Surrogate-model predictions

Within ML-predicted r²SCAN+rVV10, R-3c LaCuO3(11-20) on F-43m AlSb(110) (remark: this method failed a lab check: work of separation) is found to have a work of interfacial separation of 2.2 J/m². cubic Cu(110) on tetragonal Mo₃B₂(100) was studied in ML-predicted r²SCAN+rVV10, where its work of interfacial separation equals 4.2 J/m². Within ML-predicted r²SCAN+rVV10, tetragonal Mo₂N(001) on tetragonal Sr₄As₂O(001) (remark: this method failed a lab check: work of separation) is found to have a work of interfacial separation of 1.2 J/m². Within ML-predicted r²SCAN+rVV10, Os(0001) on CaMoO4(112) (scheelite structure) (remark: this method failed a lab check: a work of adhesion's change between two substrates) is found to have a work of separation (WoS) of 1 J/m². Pbcn AlTaO4(010) on R-3m CaCN2(11-20) was studied in ML-predicted r²SCAN+rVV10, where its work of interfacial separation equals 0.9 J/m². F-43m CuCl(110) on F-43m InAs(110) was studied in ML-predicted r²SCAN+rVV10, where its work of interfacial separation equals 0.5 J/m². Within ML-predicted r²SCAN+rVV10, Im-3m W(110) on R-3 CaPtF6(01-12) (remark: this method failed a lab check: work of separation) is found to have a work of interfacial separation of 2.1 J/m². the interface between Pt₃Sn(111) and NbC(110) was studied in ML-predicted r²SCAN+rVV10 (remark: this method has passed no lab check, and failed one on pairs that react), where its work of separation (WoS) equals 3.8 J/m². cubic Al(111) on orthorhombic CdUO₄(010) was studied in ML-predicted r²SCAN+rVV10 (remark: this method failed a lab check: work of separation), where its work of interfacial separation equals 1.4 J/m². Within ML-predicted r²SCAN+rVV10, Pnma PdSi(011) on Pnma IrSi(011) is found to have a work of interfacial separation of 3.6 J/m². cubic K(100) on monoclinic Cu₆Sn₅(001) was studied in ML-predicted r²SCAN+rVV10, where its work of interfacial separation equals 1.2 J/m². tetragonal SrGa₄(101) on tetragonal Ta₃B₂(100) was studied in ML-predicted r²SCAN+rVV10, where its work of interfacial separation equals 3.5 J/m².